Surrogate-model predictions

alpha-quartz GeO2 (P3121), Mg_Ge-Si_Ge pair
functional: ML-HSE06
remark: shallow levels aren't counted
transition level above valence band (+2/+1): 0.57 eV